Machine-learning estimates, not calculations

With ML-estimated HSE06, we obtain for a single C atom replacing O adjacent to an interstitial Li atom in HfO2 (Pca21) (remark: shallow levels aren't counted) a ε(+1/-1) referenced to the valence band edge of 2.91 eV.
Calculations on the +4 state of mobile interstitial Si in rhombohedral LiTaO3 with estimated r2SCAN yield a migration energy of 2.51 eV.
Calculations on the first-neighbour pair formed by a vacant O site and one La atom in an interstitial position in hexagonal La2O3 with estimated HSE06 yield a binding energy for v_O(0) + La_i(+1) → v_O–La_i(+1) of 1.03 eV.
Calculations on the Mg_Ta–V_Ta complex in bcc Ta with estimated r2SCAN yield a migration barrier of 0.83 eV.
Calculations on substitutional O on the S site and the La-on-W substitution on neighbouring sites in bulk 2H-WS2 with ML-predicted HSE06 (remark: shallow levels aren't counted) yield a -1/-2 charge-state transition energy above the VBM of 1.07 eV.
Calculations on the Al-on-Si substitution directly beside Se occupying one O site in α-quartz SiO2 with surrogate HSE06 (remark: shallow levels aren't counted) yield a thermodynamic 0/-1 level above the valence band of 3.23 eV.
With ML-estimated hybrid DFT (HSE06), we obtain for an interstitial vanadium atom adjacent to substitutional gallium in Si a pair binding energy for Fermi energy at the valence band edge (positive = bound) of 1.1 eV.
Calculations on K on the Ti site next to a vacant O site in anatase TiO2 with surrogate HSE06 yield a fixed-charge binding energy for K_Ti(-3) + v_O(+2) → K_Ti–v_O(-1) of 1.19 eV.
Calculations on a complex of a Mg atom occupying a Hf site and interstitial Cr in Hf0.5Zr0.5O2 in hafnia's polar orthorhombic form, with Hf and Zr in alternate (001) planes with ML-HSE06 yield a defect-pair binding energy for Mg_Hf(-2) + Cr_i(+2) → Mg_Hf–Cr_i(0) of 1.53 eV.
With estimated HSE06, we obtain for a complex of Na occupying one Sn site and interstitial Li at nearest-neighbour separation in α-SnO a binding energy, neutral complex from neutral partners of 1.01 eV.
With ML-predicted HSE06, we obtain for W on the Zr site next to an extra, interstitial F atom in monoclinic ZrO2 a fixed-charge binding energy for W_Zr(0) + F_i(-1) → W_Zr–F_i(-1) of 0.09 eV.
Calculations on As on N's site next to Sb on Si's site in sinoite (Si2N2O) with ML-predicted HSE06 yield a neutral-state association energy of 0.88 eV.
Calculations on an extra, interstitial H atom beside a Cl_i interstitial in C (Fd-3m) with ML-HSE06 yield an energy lowering upon pairing, Cl_i(0) + H_i(-1) → Cl_i–H_i(-1) of 1.86 eV.
With ML-estimated HSE06, we obtain for the Cl_C-V_C pair, q = +1 in SiC (3C) a hopping barrier for long-range diffusion of 4.35 eV.
With surrogate HSE06, we obtain for Y on the Hf site beside W replacing a Hf atom in zircon-type HfSiO4 (remark: shallow levels aren't counted) a transition level for -1/-2 relative to the VBM of 5.93 eV.
Calculations on a complex of Sc replacing a Ga atom and a C interstitial in wurtzite GaN with ML-estimated HSE06 (remark: shallow levels aren't counted) yield a +1/0 level, VBM-referenced of 1.79 eV.
Calculations on a complex of Be at a Ga site and an I_P substitution in zinc-blende GaP with ML-estimated HSE06 yield a neutral complex dissociation energy of 2.77 eV.
With surrogate HSE06, we obtain for the nearest-neighbour configuration of Ba on the Ga sublattice and the Ag-on-Ga substitution in β-Ga2O3 an energy released by the reaction Ag_Ga(-1) + Ba_Ga(-1) → Ag_Ga–Ba_Ga(-2) of 0.11 eV.
Calculations on the Be_Y-V_Y pair in charge state -4 in YOF (R-3m) (rhombohedral) with estimated HSE06 yield a migration barrier of 2.32 eV.
With ML-predicted HSE06, we obtain for Sb on In's site next to interstitial H in bixbyite In2O3 (Ia-3) a binding energy (Fermi level at the host's own trapped hole's level) of -0.65 eV.
With ML-predicted HSE06, we obtain for Be at a Ge site next to Si at a Ge site in quartz-type GeO2 a complex binding energy with E_F at the host's own trapped hole's level of 0.45 eV.
Calculations on a nearest-neighbor pair of P substituting for N and Ga at an Al site in wurtzite AlN with ML-predicted HSE06 (remark: shallow levels aren't counted) yield a transition level below conduction band (+3/+2) of 5.35 eV.
Calculations on Ta interstitial [+2] in crystalline InGaZnO4, with Ga and Zn ordered in rows with ML-predicted r2SCAN yield an activation energy for migration of 1.09 eV.
With surrogate HSE06, we obtain for interstitial Li next to interstitial Zn in zinc-blende ZnTe a charge-neutral pair binding energy of 0.27 eV.